Estimated by a model fitted to DFT

ML-HSE06 gives one B atom in place of a host La atom and a single Nb atom replacing Al on neighbouring sites in rhombohedral LaAlO3 in R-3c a binding energy, neutral complex from neutral partners of 1.19 eV.